Estimates, from a fitted model

For each compound: ML-estimated electrical resistivity [μΩ cm]; ML-estimated hardness [GPa]; ML-estimated highest phonon frequency ω_max [cm⁻¹]; ML-estimated bulk modulus [GPa]
Ni2ErGeB2 56, 8.5, 683, 168
molybdenum tetraboride (MoB4) 15.4, 32.5, 966, 254